Surrogate-model predictions

With ML-estimated r2SCAN+rVV10, we obtain for I41/a BaWO4(001) on R-3m Ba2NF(10-14) an ideal work of separation of 0.73 J m⁻².
Calculations on Cmcm Fe3Al2Si4(010) on P2/c ScNbO4(110) with ML-estimated r2SCAN+rVV10 (remark: this method failed a lab check: work of separation) yield an ideal work of separation of 1.62 J m⁻².
With ML-estimated r2SCAN+rVV10, we obtain for RuIn3 (101)/Lu2Ti2O7 (110) an ideal work of separation of 1.12 J m⁻².
With ML-estimated r2SCAN+rVV10, we obtain for LaMg (110)/SrRuO3 (010) an ideal work of separation of 4.1 J m⁻².
Calculations on Pnma SrRuO3(100) on I4/mmm TaNi2(001) with ML-estimated r2SCAN+rVV10 yield an ideal work of separation of 2.9 J m⁻².
Calculations on AcH2 (110)/Zr5Te6 (11-20) with ML-estimated r2SCAN+rVV10 yield an ideal work of separation of 1.26 J m⁻².
Calculations on VB2 (10-11)/Ag2F (10-10) with ML-estimated r2SCAN+rVV10 yield an ideal work of separation of 1.78 J m⁻².
Calculations on HfH2 (101)/NaErS2 (10-11) with ML-estimated r2SCAN+rVV10 (remark: this method failed a lab check: work of separation) yield an ideal work of separation of 0.97 J m⁻².